Estimated by a model fitted to DFT

diamond-cubic Ge in Fd-3m, Al on Ge's site next to Co on Ge's site
functional: surrogate hybrid DFT (HSE06)
association energy (positive means attraction) for Al_{Ge}[-1] + Co_{Ge}[0] ⇌ (Al_{Ge}-Co_{Ge})[-1]: 0.14 eV

rutile germanium(IV) oxide, pair made of a boron-on-germanium substitution and the lithium interstitial
functional: surrogate hybrid DFT (HSE06)
association energy (positive means attraction) for neutral pair from neutral constituents: 4.15 eV

β-Ga2O3 in C2/m, Li on Ga's site next to Mn on Ga's site
functional: ML-hybrid DFT (HSE06)
association energy (positive means attraction) for Li_{Ga}[-2] + Mn_{Ga}[-1] ⇌ (Li_{Ga}-Mn_{Ga})[-3]: -0.87 eV

monoclinic HfO2 in P21/c, C on O's site next to K on Hf's site
functional: surrogate hybrid DFT (HSE06)
association energy (positive means attraction) for C_{O}[+6] + K_{Hf}[-1] ⇌ (C_{O}-K_{Hf})[+5]: 3.74 eV